Ba4SrCaMoWO12 [P-1], O vacancy; ML-HSE06 (remark: further charges may be stable); (+1/0) donor level above the valence band 3.61 eV
GaIr2Nb2Sb [I-42d, #122], O substituting for Sb (O_Sb); ML-HSE06 (remark: further charges may be stable); (+1/0) donor level above the valence band 0.24 eV
chalcopyrite AlGaP2, Fe substituting for Al (Fe_Al); ML-HSE06 (remark: further charges may be stable); (+1/0) donor level above the valence band 0.01 eV
Mg3SSe2 [Cc, #9], native Mg interstitial (Mg_i); ML-r2SCAN+rVV10 with HSE06 band edges (remark: further charges may be stable); (+1/0) donor level above the valence band 3.56 eV